Output of a DFT surrogate for possibly hypothetical materials (not simulated directly)

Compound	Theory	Remark	Formation energy relative to the pure elements [eV atom⁻¹]
a-Ge56In44	ML-r2SCAN+rVV10	a learned potential made the glass	0.07
amorphous Ta62Ge21P17 oxide	ML-r2SCAN+rVV10	a learned potential made the glass	-2.67
amorphous La20Se64S16	ML-r2SCAN+rVV10	a learned potential made the glass	-0.80
a-SiBNaOxNy (Si:B:Na = 63:28:9, O:N = 84:16)	ML-r2SCAN+rVV10	a learned potential made the glass	-2.47
a-As7Se88Si5	ML-r2SCAN+rVV10	a learned potential made the glass	0.00
amorphous Si94In6 oxynitride with 95% N	ML-r2SCAN+rVV10	a learned potential made the glass	-1.12
a-As18Se57Zr25	ML-r2SCAN+rVV10	a learned potential made the glass	-0.87
Fe87Ni5P8 metallic glass	ML-r2SCAN	a learned potential made the glass	0.02
a-BAlZrOxNy (B:Al:Zr = 80:12:8, O:N = 26:74)	ML-r2SCAN+rVV10	a learned potential made the glass	-1.46
a-Ga4Ge9Sb6Se81	ML-r2SCAN+rVV10	a learned potential made the glass	-0.09
a-In46Se19W35	ML-r2SCAN+rVV10	a learned potential made the glass	0.13
a-La0.53Sr0.26Zn0.21O1.265	ML-r2SCAN+rVV10	a learned potential made the glass	-3.10
amorphous Ni oxynitride with 40% N	ML-r2SCAN+rVV10	a learned potential made the glass	-0.43
amorphous Ti75Ge25 oxide	ML-r2SCAN+rVV10	a learned potential made the glass	-2.89
a-Al-Si-Y-O (cation ratio Al:Si:Y = 63:31:6)	ML-r2SCAN+rVV10	a learned potential made the glass	-3.16
a-SiAlOxNy (Si:Al = 59:41, O:N = 73:27)	ML-r2SCAN+rVV10	a learned potential made the glass	-2.47
a-In0.62Ga0.23Zn0.15O1.43	ML-r2SCAN+rVV10	a learned potential made the glass	-1.80
amorphous Si85Al15 oxynitride with 75% N	ML-r2SCAN+rVV10	a learned potential made the glass	-1.52
amorphous Al55Co45 oxide	ML-r2SCAN+rVV10	a learned potential made the glass	-2.61
W65Zr35 metallic glass	ML-r2SCAN	a learned potential made the glass	0.31
a-In15Sb7Se24Te54	ML-r2SCAN+rVV10	a learned potential made the glass	-0.14
a-Al0.83B0.08Si0.06Ti0.03O1.545	ML-r2SCAN+rVV10	a learned potential made the glass	-3.14
Co83P5Pt12 metallic glass	ML-r2SCAN	a learned potential made the glass	0.02
amorphous W80Ca20 oxynitride with 52% N	ML-r2SCAN+rVV10	a learned potential made the glass	-1.60
amorphous Co62Zn38 oxide	ML-r2SCAN+rVV10	a learned potential made the glass	-1.58
amorphous In91Ca9 oxynitride with 66% N	ML-r2SCAN+rVV10	a learned potential made the glass	-0.78
amorphous B62As38 oxide	ML-r2SCAN+rVV10	a learned potential made the glass	-2.11
a-S9Sb63Si12Te16	ML-r2SCAN+rVV10	a learned potential made the glass	0.04
Co40Fe43Ta17 metallic glass	ML-r2SCAN	a learned potential made the glass	0.07
a-Sn0.47In0.34Zr0.19O1.83	ML-r2SCAN+rVV10	a learned potential made the glass	-2.14
a-SiAlOxNy (Si:Al = 85:15, O:N = 91:9)	ML-r2SCAN+rVV10	a learned potential made the glass	-2.77
amorphous Fe38B40Y22	ML-r2SCAN	a learned potential made the glass	-0.09